| crystal | symmetry | functional | electronic permittivity by r2SCAN |
|---|---|---|---|
| Zr$_3$Ni$_4$As$_4$ | I$\bar{4}$2m | ML-r²SCAN | 18.0 |